Ni5Ga3 contact on AlSb(001) by ML-r2SCAN meta-GGA -> interfacial energy σ 0.80 J/m2
Ti3AlC2 on InP(110) by ML-r2SCAN meta-GGA -> interfacial energy σ -0.97 J/m2
RhO2 contact on c-BN(110) by ML-r2SCAN meta-GGA -> interfacial energy σ -1.32 J/m2
TiSi contact on AlGaAs2(001) by ML-r2SCAN meta-GGA -> interfacial energy σ 0.88 J/m2
LaS contact on 6H-SiC(0001) by ML-r2SCAN meta-GGA -> interfacial energy σ 2.13 J/m2
Mo3Os contact on H-terminated diamond(001) by ML-r2SCAN meta-GGA -> interfacial energy σ 3.22 J/m2
PdBi2 contact on Si(001), with segregated Se by ML-r2SCAN meta-GGA -> interfacial energy σ 0.48 J/m2
IrTe2 contact on β-Ga2O3(100) by ML-r2SCAN meta-GGA -> interfacial energy σ 1.24 J/m2